Neural-network predictions for materials that may not exist (not first-principles results)

[ML-DD-RSH-CAM] lithium tungsten oxide Li4WO5 [P-1], hydrogen interstitial (H_i) (remark: further charges may be stable): (-/0) thermodynamic transition level above the valence band edge = 5.90 eV